Formula  Symmetry  Case  Functional  Result
MgZr₂Pd₉  Amm2  -  ML-r²SCAN  formation energy -0.70 eV/atom
CdVO₃  R-3  neutral O vacancy (Vac_O), μ_O at the O-rich limit  ML-r²SCAN  E_form 4.04 eV
NiCu₂GeP₄  I4/mmm  -  ML-r²SCAN+rVV10  formation energy -0.06 eV/atom
BiSc₂SbO₆  R3  at a temperature of 300 K  ML-r²SCAN  isotopically pure κph 3.6 W/(m K)